Estimates for ideal, clean interfaces

Compound	Method	Remark	Interfacial work of separation [J/m^2]
P21/c MoO2(100) on F-43m GaAs(110)	ML-estimated r2SCAN+rVV10	this method failed a lab check: work of separation	0.6
tetragonal Zr5Te4 (110) with a cubic TmMg (100) overlayer	ML-estimated r2SCAN+rVV10	-	1.7
Fm-3m Cu(100) on C2/c MgGeO3(110)	ML-estimated r2SCAN+rVV10	this method failed a lab check: work of separation	0.8
rhombohedral CaSnO3 (10-14) with a cubic Co2MnGe (110) overlayer	ML-estimated r2SCAN+rVV10	this method failed a lab check: work of separation	1.9
Fm-3m Pt(111) on Pm-3m RbAu(100)	ML-estimated r2SCAN+rVV10	this method failed a lab check: work of separation	1.7
trigonal ThCu2P2 (0001) with a tetragonal Sr2Nb5O9 (001) overlayer	ML-estimated r2SCAN+rVV10	this method failed a lab check: work of separation	1.3
cubic Yb (111) with a cubic LiGa (111) overlayer	ML-estimated r2SCAN+rVV10	-	1.2
Rh(111) on TiSi2(010) (C49 structure)	ML-estimated r2SCAN+rVV10	this method has passed no lab check, and failed one on pairs that react	4.9
cubic TiIr3 (100) with a hexagonal NbSe2 (0001) overlayer	ML-estimated r2SCAN+rVV10	-	2.6
Fd-3m Si(100) on P-3m1 MgBr2(0001)	ML-estimated r2SCAN+rVV10	-	0.2
orthorhombic PtSi (100) with a hexagonal Co (10-10) overlayer	ML-estimated r2SCAN+rVV10	-	3.5
orthorhombic Si2N2O (110) with a cubic YbIn (110) overlayer	ML-estimated r2SCAN+rVV10	this method failed a lab check: work of separation	2.3
orthorhombic PdGe (011) with a hexagonal LaCu2 (0001) overlayer	ML-estimated r2SCAN+rVV10	-	2.4
cubic MgAl2O4 (100) with a tetragonal AgLaOS (001) overlayer	ML-estimated r2SCAN+rVV10	-	1.3
cubic Ni3Si (111) with a tetragonal Nb5Si3 (110) overlayer	ML-estimated r2SCAN+rVV10	-	4
R-3m Ti8C5(01-12) on Im-3m Ta(110)	ML-estimated r2SCAN+rVV10	-	4
hexagonal LaSeF (10-12) with an orthorhombic RuB2 (110) overlayer	ML-estimated r2SCAN+rVV10	this method failed a lab check: work of separation	1.3
orthorhombic Ba5Sb4 (100) with a cubic TaN (100) overlayer	ML-estimated r2SCAN+rVV10	this method failed a lab check: work of separation	1.2
trigonal PtS2 (0001) with a cubic V (100) overlayer	ML-estimated r2SCAN+rVV10	this method failed a lab check: work of separation	4.3
I4/mmm Hf3Te2(001) on Cmcm Al2TiO5(010)	ML-estimated r2SCAN+rVV10	this method failed a lab check: work of separation	0.4
P63/mmc Mo2GaC(0001) on Pa-3 RuTe2(111)	ML-estimated r2SCAN+rVV10	this method failed a lab check: work of separation	3
Sb(0001) on BN(0001) (layered boron nitride structure)	ML-estimated r2SCAN+rVV10	this method failed its lab check	0.2
cubic TiPtSn (100) with a hexagonal AuSn (10-11) overlayer	ML-estimated r2SCAN+rVV10	this method failed a lab check: work of separation	2.1
I4/mmm WSi2(001) on P-6m2 InSe(0001)	ML-estimated r2SCAN+rVV10	this method failed a lab check: work of separation	0.4